# Surrogate-model predictions for materials that may not exist (not first-principles results)

With ML-r2SCAN+rVV10, we obtain for monolayer ZrS2 on CoSi2(111) an unrelaxed interfacial cleavage energy of 0.63 J/m².